Surrogate-model predictions

Q: What does ML-predicted HSE06 hybrid DFT give for Br on O's site next to Y on Al's site in alpha-Al2O3 (R-3c)?
A: The pairing energy (Br(O)^{•} + Y(Al)^{×} ⇌ (Br(O)-Y(Al))^{•}, positive = bound) is 0.38 eV.

Task: estimate the ML-estimated HSE06 hybrid DFT result for a Hf(Ga)-S(N) pair in alpha-GaN.
Answer: pairing energy (neutral defects, positive = bound) -0.75 eV

Task: estimate the ML-HSE06 hybrid DFT result for a substitutional In dopant neighboring a vanadium interstitial in diamond cubic Si.
Answer: pairing energy (In(Si)′ + vanadium(i)^{••} ⇌ (In(Si)-vanadium(i))^{•}, positive = bound) 1.12 eV

Task: estimate the ML-predicted HSE06 hybrid DFT result for a Fe(Si)-Ni(i) pair in 4H-SiC (P6_3mc).
Answer: pairing energy (n-type limit, EF = Ec, positive = bound) 0.81 eV

Q: What does ML-estimated HSE06 hybrid DFT give for a H(i)-Na(i) pair in quartz (SiO2) (P3_221)?
A: The pairing energy (H(i)′ + Na(i)^{•} ⇌ (H(i)-Na(i))^{×}, positive = bound) is 1.76 eV.